Output of a DFT surrogate for real and hypothetical materials (not simulated directly).

Formula, Space group, Case, Theory, Remark, Result
TiGeSb, P4/nmm, -, ML-PBEsol with spin–orbit coupling, -, phonon-limited resistivity at 300 K 23 μΩ cm
rhombohedral Ag1 Ba3 S6 U1, R-3c, -, ML-r²SCAN+rVV10, -, energy of formation -1.9 eV/atom
triclinic Ag3 In2 Mg1 Zn10, P-1, -, ML-r2SCAN meta-GGA, -, estimated band gap 0.0 eV
Ga4Al5Sb9, C2, -, ML-r²SCAN+rVV10, -, energy of formation -0.2 eV/atom
"HfO2 with a crystalline Ti3AlC4 overlayer, with 2 interfacial O atoms per nm²", -, -, ML-r2SCAN meta-GGA, a learned potential made the glass; this method failed a lab check, effective work function 3.5 eV
C8H9CuN5O3S, P-1, -, ML-r²SCAN+rVV10, -, estimated band gap 1.5 eV
"AuPb(10-10) (P63/mmc)/hexagonal AlN(11-20) interface, lattice match 3", -, -, ML-r²SCAN+rVV10, this method failed a lab check, work of separation 0.8 J/m²
orthorhombic B4 Co4 Hf1 O1 Sc1, Imm2, -, ML-r2SCAN meta-GGA, -, energy of formation -0.9 eV/atom
cubic LiInO2 (lithium indate), Fd-3m, "interstitial indium (In(i)), growth conditions giving the lowest defect formation energy", ML-r²SCAN with HSE06 band edges, further charges may be stable, formation energy with Fermi level in mid gap 0.8 eV
C4H5O4NS, Pc, -, ML-r²SCAN+U, -, energy of formation -0.6 eV/atom
trigonal Cu2 Rh1 Sr2, P312, -, ML-r2SCAN meta-GGA, -, estimated band gap 0.0 eV
rhombohedral Li3 Se4, R-3m, -, ML-HSE06 hybrid DFT, -, estimated band gap 0.0 eV